# Machine-learning estimates for known or invented materials (not calculations)

When amorphous SiO2/HfO2 with an oxide layer of 50% C and 50% Ra is calculated with ML-DFT-r2SCAN (remark: a learned potential made the glass; this method failed a lab check; the HfO2 is largely crystalline), the V<sub>th</sub> shift is -1.10 V.
We ran ML-DFT-r2SCAN on an amorphous SiO<sub>2</sub>/HfO<sub>2</sub> gate stack with 75% Zr–25% P oxide dipole layer (remark: a learned potential made the glass; this method failed a lab check; the HfO2 is largely crystalline) and found that its V<sub>th</sub> shift is -0.18 V.
We ran ML-DFT-r2SCAN on an amorphous SiO<sub>2</sub>/HfO<sub>2</sub> gate stack with 75% Lu–25% Sr oxide dipole layer (remark: a learned potential made the glass; this method failed a lab check; the HfO2 is largely crystalline) and found that its V<sub>th</sub> shift is -0.50 V.
We ran ML-DFT-r2SCAN on amorphous SiO2/HfO2 with an oxide layer of 50% P and 50% Yb, at 3.6×10¹⁴ cations/cm² (remark: a learned potential made the glass; this method failed a lab check; the HfO2 is largely crystalline) and found that its V<sub>th</sub> shift is -0.23 V.
When amorphous SiO2/HfO2 with an oxide layer of 50% La and 50% Rb is calculated with ML-DFT-r2SCAN (remark: a learned potential made the glass; this method failed a lab check; the HfO2 is largely crystalline), the V<sub>th</sub> shift is -1.36 V.
When an amorphous SiO<sub>2</sub>/HfO<sub>2</sub> gate stack with 50% P–50% Th oxide dipole layer is calculated with ML-DFT-r2SCAN (remark: a learned potential made the glass; this method failed a lab check; the HfO2 is largely crystalline), the V<sub>th</sub> shift is -0.43 V.
When an amorphous SiO<sub>2</sub>/HfO<sub>2</sub> gate stack with 75% Sc–25% Lu oxide dipole layer is calculated with ML-DFT-r2SCAN (remark: a learned potential made the glass; this method failed a lab check; the HfO2 is largely crystalline), the V<sub>th</sub> shift is -0.15 V.
We ran ML-DFT-r2SCAN on an amorphous SiO<sub>2</sub>/HfO<sub>2</sub> gate stack with 75% Y–25% Ga oxide dipole layer (remark: a learned potential made the glass; this method failed a lab check; the HfO2 is largely crystalline) and found that its V<sub>th</sub> shift is -0.29 V.
We ran ML-DFT-r2SCAN on a-SiO<sub>2</sub>/a-HfO<sub>2</sub> (Ag oxide layer, 3.6×10¹⁴ cations cm⁻²) (remark: a learned potential made the glass; this method failed a lab check; the HfO2 is largely crystalline) and found that its V<sub>th</sub> shift is -0.95 V.
We ran ML-DFT-r2SCAN on an amorphous SiO<sub>2</sub>/HfO<sub>2</sub> gate stack with 50% Nb–50% Te oxide dipole layer (remark: a learned potential made the glass; this method failed a lab check; the HfO2 is largely crystalline) and found that its V<sub>th</sub> shift is -0.64 V.
We ran ML-DFT-r2SCAN on an amorphous SiO<sub>2</sub>/HfO<sub>2</sub> gate stack with 75% Nb–25% Li oxide dipole layer (remark: a learned potential made the glass; this method failed a lab check; the HfO2 is largely crystalline) and found that its V<sub>th</sub> shift is -0.43 V.
When an amorphous SiO<sub>2</sub>/HfO<sub>2</sub> gate stack with 75% Sn–25% Pb oxide dipole layer is calculated with ML-DFT-r2SCAN (remark: a learned potential made the glass; this method failed a lab check; the HfO2 is largely crystalline), the V<sub>th</sub> shift is -0.28 V.